Surrogate-model predictions

With surrogate r2SCAN, we obtain for I migration by the vacancy mechanism in SiC (P63mc) (4H, on C's site, paired with a vacancy of C, charge -1) an energy barrier for diffusion (excluding formation) of 4.48 eV.
With estimated HSE06, we obtain for a single Ni interstitial in the first coordination shell of Mg on the Hf sublattice in monoclinic HfO2 (P21/c) a binding energy of the neutral pair of 4.88 eV.